ML-DFT (r2SCAN) predicts that Ba3FeAl3Ge2 [P-62m] has an interband part of Im ε(ω) at a photon energy of 3 eV of 14.
ML-DFT (r2SCAN) predicts that MgAg6Cu5 [Cmmm] has an interband part of Im ε(ω) at a photon energy of 3 eV of 4.9.